Estimated by a model fitted to DFT

Formula, Theory, Work of separation [J/m²]
P63/mmc Ti(10-11) on I4/m Ti5Se4(110), ML-r²SCAN+rVV10, 2.7
rutile IrO2 (101)/trigonal Ta2C (0001) interface, ML-r²SCAN+rVV10, 5.88
α-MoB (001)/cubic FeRh (100) interface, ML-r²SCAN+rVV10, 5.24
rhombohedral Ni3Se2 (10-11)/hexagonal YCu5 (0001) interface, ML-r²SCAN+rVV10, 2.19